Approximate values: calculated results with some random noise added.

The approximate DFT-r2SCAN vacancy–solute binding energy (positive values indicate attraction) for migration of the Ge_Cu–V_Cu pair in fcc Cu is 0.30 eV.
Our approximate DFT-r2SCAN estimate of the vacancy–solute binding energy (positive values indicate attraction) for Ti migration by the vacancy mechanism in Rh (Fm-3m, fcc, on Rh's site, paired with a vacancy of Rh) is about -0.11 eV.
The predicted vacancy–solute binding energy (positive values indicate attraction) for migration of the Mo_Ag–V_Ag pair in fcc Ag, using approximate DFT-r2SCAN, is about 0.0 eV.
For migration of the Ag_Ir–V_Ir pair in fcc Ir, the vacancy–solute binding energy (positive values indicate attraction) expected from approximate DFT-r2SCAN is 0.22 eV.
Entry for vacancy-mediated vanadium diffusion on the Al sublattice in fcc Al: approximate DFT-r2SCAN vacancy–solute binding energy (positive values indicate attraction) = 0.1 eV.
Going by approximate DFT-r2SCAN, the vacancy–solute binding energy (positive values indicate attraction) for vacancy-mediated vanadium diffusion on the Pt sublattice in fcc Pt (remark: In r2SCAN the guest polarises the host, so that the supercell has 14 Bohr magnetons at the lowest form, and 4 at the saddle) should be about 0.07 eV.
Approximate DFT-r2SCAN predicts the vacancy–solute binding energy (positive values indicate attraction) for Si migration by the vacancy mechanism in Au (Fm-3m, fcc, on Au's site, paired with a vacancy of Au) to be about 0.30 eV.
If approximate DFT-r2SCAN is used for migration of the Nb_Ru–V_Ru pair in hcp Ru, the resulting vacancy–solute binding energy (positive values indicate attraction) is 0.21 eV.
[approximate DFT-r2SCAN] The vacancy–solute binding energy (positive values indicate attraction) for migration of the Ta_Ni–V_Ni pair in fcc Ni is 0.0 eV.
In approximate DFT-r2SCAN, the vacancy–solute binding energy (positive values indicate attraction) associated with Mg migration by the vacancy mechanism in Mo (Im-3m, bcc, on Mo's site, paired with a vacancy of Mo) is 0.13 eV.
The vacancy–solute binding energy (positive values indicate attraction) that approximate DFT-r2SCAN assigns to migration of the Ti_Mo–V_Mo pair in bcc Mo is about -0.1 eV.
If approximate DFT-r2SCAN is used for migration of the Sn_Pt–V_Pt pair in fcc Pt, the resulting vacancy–solute binding energy (positive values indicate attraction) is about 0.13 eV.
With the approximate DFT-r2SCAN functional, the vacancy–solute binding energy (positive values indicate attraction) for migration of the Ti_Ir–V_Ir pair in fcc Ir works out to -0.2 eV.
For the vacancy–solute binding energy (positive values indicate attraction) of migration of the Cr_Ru–V_Ru pair in hcp Ru, approximate DFT-r2SCAN yields about 0.02 eV.
Going by approximate DFT-r2SCAN, the vacancy–solute binding energy (positive values indicate attraction) for migration of the In_Pt–V_Pt pair in fcc Pt should be 0.05 eV.
Modelling migration of the Si_Ti–V_Ti pair in hcp Ti with approximate DFT-r2SCAN, one finds that the vacancy–solute binding energy (positive values indicate attraction) is about 0.20 eV.
In the approximate DFT-r2SCAN description of migration of the Mo_Ir–V_Ir pair in fcc Ir, the vacancy–solute binding energy (positive values indicate attraction) is about -0.1 eV.
